Provenance: each value below was estimated by a machine-learned model emulating the named method, and none was calculated or measured. Some random noise has been added.

This section concerns the tantalum-ruthenium pair (Ta_i–Ru_i) in zinc-blende ZnS, whose association energy (neutral pair from neutral constituents, positive = bound) in surrogate HSE06 is about 2.9 eV.
We consider the 1NN complex of an added Nb atom on top of the layer with an added Pd atom on top of the layer in single-layer WS2, for which the surrogate HSE06 neutral complex binding energy is 0.93 eV.
Note on interstitial C next to interstitial Ta in rutile TiO2 (P42/mnm): complex binding energy (positive means attraction) for neutral pair from neutral constituents with surrogate HSE06 is about 0.3 eV.
System: Ag on Zr's site next to H on O's site in monoclinic ZrO2 (P21/c); functional: surrogate HSE06; binding energy (positive if they attract) (between neutral defects): about 1.9 eV.
In the surrogate HSE06 description of the nitrogen–rhenium complex (N_O–Re_Si) in quartz (SiO₂) (No. 154), the pairing energy (positive if bound) for neutral defects is 3.64 eV.
For Co on C's site next to interstitial vanadium in C (Fd-3m), we find the surrogate HSE06 binding energy (energy cost of separating the pair) for neutral pair from neutral constituents to be about 4.4 eV.
At the surrogate HSE06 level, the complex binding energy (neutral defects, isolated defects minus complex) for interstitial S complexed with a Ca substitutional in cubic diamond (C) is 4.4 eV.
Modelling a nearest-neighbor Ti_{Ge}–Mn_{i} pair in rutile germania with surrogate HSE06, one finds that the Eb (neutral pair from neutral constituents, > 0 is attractive) is about 1.6 eV.
For a complex of P on the Ti site and interstitial Pt in antiferrodistortive strontium titanate, the surrogate HSE06 binding energy of the complex (isolated defects minus complex) for neutral defects is 1.8 eV.
The value we adopt for the surrogate HSE06 binding energy Eb for neutral defects (positive means attraction) of a pair made of substitutional cobalt on the zirconium site and niobium in an interstitial position in baddeleyite (O2Zr) is about 7.15 eV.
